Machine-learning estimates, not calculations

monoclinic HfO2, substitutional Sn on the Hf sublattice next to an extra, interstitial C atom
functional: ML-predicted HSE06
remark: shallow levels aren't counted
charge transition level (+2/+1) below the conduction band minimum: 2.73 eV